Surrogate-model predictions

* c-Si, Ag on Si's site next to interstitial Na: ML-HSE06 pair binding energy (Ag_Si(0) + Na_i(+1) → Ag_Si–Na_i(+1)) 0.37 eV
* wurtzite GaN, Mo_Ga-Y_Ga complex: ML-HSE06 (remark: shallow levels aren't counted) transition level for +3/+2 relative to the VBM 0.81 eV
* rutile SnO2, Mg_Sn-Mg_Sn pair: ML-predicted HSE06 (remark: shallow levels aren't counted) ε(-1/-2) above the valence band maximum 1.59 eV
* anatase TiO2, complex of niobium replacing a titanium atom and interstitial lithium: ML-predicted HSE06 binding energy at E_F = the host's own trapped hole's level -0.12 eV
* zinc-blende CdTe, 1NN complex of interstitial H with one Zn atom in place of a host Cd atom: ML-estimated HSE06 binding energy for Zn_Cd(0) + H_i(+1) → Zn_Cd–H_i(+1) 0.24 eV
* monoclinic ZrO2, complex of N at an O site and Se replacing an O atom: ML-HSE06 binding energy of the complex formed via N_O(+3) + Se_O(+2) → N_O–Se_O(+5) 0.89 eV
* C (space group Fd-3m), Al atom occupying a C site next to an extra, interstitial N atom: ML-estimated HSE06 (remark: shallow levels aren't counted) -1/-2 level relative to the VBM 4.15 eV
* tetragonal SrTiO3, nearest-neighbour pair of substitutional C on the Ti site and substitutional Cl on the O site: ML-HSE06 (remark: shallow levels aren't counted) energy of the +2/+1 transition above the valence band top 0.44 eV
* beta-Ga2O3 (space group C2/m), Ag on Ga's site next to interstitial Li: estimated HSE06 complex binding energy, Ag_Ga(+1) + Li_i(+1) → Ag_Ga–Li_i(+2) 0.07 eV
* zircon-type ZrSiO4, Ti on the Si sublattice in the first coordination shell of the I_O substitutional defect: ML-estimated HSE06 (remark: shallow levels aren't counted) transition level for -1/-2 relative to the VBM 6.08 eV
* polar orthorhombic HfO2, La_Hf substitutional defect with the Cr_i defect as its nearest neighbour: ML-HSE06 defect-pair binding energy for La_Hf(-1) + Cr_i(+4) → La_Hf–Cr_i(+3) 1.04 eV
* LaAlO3 (space group R-3c), Ta migration by the interstitial mechanism, rhombohedral, charge +2: ML-r2SCAN hopping barrier for long-range diffusion 1.86 eV
* 4H-SiC (space group P63mc), extra, interstitial Si atom beside an extra, interstitial K atom: estimated HSE06 (remark: shallow levels aren't counted) 0/-1 ionization level above the VBM 2.39 eV
* zinc-blende GaAs, Se-on-As substitution adjacent to a single K interstitial: ML-estimated HSE06 neutral-state association energy -0.07 eV
* Hf0.5Zr0.5O2 in hafnia's polar orthorhombic form, with Hf and Zr in alternate (001) planes, extra Co atom between lattice sites directly beside N on the O sublattice: ML-estimated HSE06 (remark: shallow levels aren't counted) (-2/-3) level measured from the valence band maximum 5.56 eV
* InGaAs2, Pt on interstitial sites with charge 0, ordered zinc-blende: ML-estimated r2SCAN migration barrier 0.55 eV
* θ-Al2O3, complex of Mg at an Al site and an extra, interstitial Fe atom: ML-predicted HSE06 (remark: shallow levels aren't counted) (0/-1) level measured from the valence band maximum 4.98 eV
* bixbyite In2O3 (space group Ia-3), Ga on O's site next to interstitial Cr: estimated HSE06 energy released by the reaction Ga_O(-1) + Cr_i(+1) → Ga_O–Cr_i(0) 1.46 eV
* hexagonal La2O3 (space group No. 164), complex of vanadium in an interstitial position and interstitial O: ML-HSE06 hybrid DFT binding energy for O_i⁰ + vanadium_i⁺³ → (O_i-vanadium_i)⁺³ (isolated defects minus complex) 0.38 eV
* B1 MgO, complex of the Sn_Mg substitutional defect and Sc occupying one Mg site at nearest-neighbour separation: estimated HSE06 (remark: shallow levels aren't counted) transition level above valence band (+3/+1) 4.02 eV
* zinc-blende GaP, Hf_Ga-La_Ga pair: ML-HSE06 Fermi-level-dependent binding energy at the conduction band's bottom 0.06 eV
* 2H-WS2 (space group P63/mmc), Ta on W's site next to Te on S's site: ML-HSE06 neutral-state association energy -0.05 eV
* hexagonal GeO2, nearest-neighbor pair of substitutional sulfur on the oxygen sublattice and indium replacing a germanium atom: estimated HSE06 (remark: shallow levels aren't counted) thermodynamic +3/+1 level above the valence band 1.38 eV
* diamond-cubic Ge, As on Ge's site next to interstitial Cr: ML-HSE06 Fermi-level-dependent binding energy at the conduction band's bottom 0.26 eV